Estimates, from a fitted model

Columns: ML-estimated fundamental band gap [eV]; ML-estimated bulk modulus [gigapascals]; ML-estimated formation enthalpy [eV per atom]; ML-estimated atomic volume Ω [Å³/atom]; ML-estimated thermal conductivity [W/(m K)]
Rb$_{0.75}$Ag$_{0.25}$BiS$_2$, 1.1 34.6 -0.67 28.2 0.54
DyTlTe$_2$, 1.0 32.7 -1.15 33.7 0.9
Rb$_{0.1}$K$_{1.9}$CN$_2$, 4.2 32.8 -0.53 18.36 2.4
diyttrium tritelluride (Y$_2$Te$_3$) [Fddd, #70], 1.3 36.7 -1.62 33.9 1.8
Rb2Dy2Cd3TeSe6, 2.1 29.5 -1.36 29.9 0.71
Al$_2$LiCl$_5$O [Pbca, #61], 7.3 19.5 -2.22 21.5 1.3
Y6In2FeH18Cl8, 2.5 36.5 -1.03 14.82 1.7
CsPO3 [Pbcm], 7.2 23.3 -2.57 18.68 1.6
SbTeBr, 1.4 22.9 -0.33 31.8 1.0
C$_{0.85}$N$_{0.15}$, 2.7 88 0.16 9.19 69
Sr$_3$CdIr$_2$O$_9$, 0.47 155 -1.95 13.20 2.1
Ba$_3$ZrCu$_6$Ge$_3$Se$_{14}$, 1.7 46.0 -0.90 24.8 0.61
Ce0.94Dy0.06TmS3, 1.3 83 -2.38 23.0 1.1
Gd$_9$Mg$_3$Al$_3$PbS$_{22}$, 2.7 69 -1.93 21.3 1.0
Rb$_2$Sr$_3$(B$_4$O$_7$)$_4$, 5.1 51 -2.80 11.61 2.9
Dy3GaSe6 [Cmc21], 2.0 63 -1.76 25.3 1.1